Surrogate-model predictions

ML-r2SCAN+rVV10 gives Pm-3m Sc3InN(100) on Pnma TiSi(001) a work of separation (WoS) of 2.69 J m-2.